Predictions of a model fitted to DFT for materials that may not exist.

ML-r2SCAN predicts that the interface between Pt3Ba and a-HfSiO4, interfacial oxygen 2 nm⁻² (remark: a learned potential made the glass) has an unrelaxed work of separation of 1.49 J/m2.
ML-r2SCAN+rVV10 gives amorphous Si93Ge7 oxide (remark: a learned potential made the glass) an E_form of -2.88 eV atom⁻¹.
ML-r2SCAN+rVV10 gives Ti2AlN(0001) [P6_3/mmc] on top of FeNi3(111) [Pm-3m] (remark: this method failed a lab check) an interfacial work of separation of 5.29 J/m2.
ML-r2SCAN, quasi-harmonic to first order predicts that Mg2SiO4 (space group P1) has a r²SCAN orientation-averaged coefficient of linear thermal expansion at 300 K of 4.0 10⁻⁶/K.
ML-HSE06 gives CoCuCSe3(1 3 0) (space group I4/m) (from the bulk band edges) an ionisation energy of 5.76 eV.
ML-r2SCAN with HSE06 band edges gives the c-BN(110)–Nb2Se3 interface (remark: this method failed a lab check) an n-type SBH of 3.02 eV.
ML-r2SCAN+rVV10 gives C13H11CuN3O5S (space group P1) a shear modulus of elasticity of 7.5 GPa.
ML-r2SCAN+rVV10 gives ordered Mg0.2Cd0.8Te(11-20) (space group R3m) (from the bulk band edges) an ionisation energy of 5.59 eV.